Learned estimates of DFT results (not simulated directly)

At the ML-r2SCAN meta-GGA level, Sc12ZnIr9Pd2 (P21212) shows a lowest plasmon energy of 12.4 eV.
At the ML-r2SCAN meta-GGA level, GaCo14Pt21W10 (Fmm2) shows a lowest plasmon energy of 18.6 eV.
At the ML-r2SCAN meta-GGA level, LuFe2V2 (I4/mmm, #139) shows a lowest plasmon energy of 14.1 eV.
At the ML-r2SCAN meta-GGA level, Ca2Pt2Sn3 (C2/m, #12) shows a lowest plasmon energy of 13.2 eV.